Task: estimate the ML-r2SCAN result for Mn7VGa2Ni2C4 in P-6m2, #187.
Answer: reflectance at the dip 48 %

Q: What does ML-r2SCAN give for YCa5 in Pmmn, #59?
A: The crystal binding energy relative to isolated atoms is 2.3 eV/atom.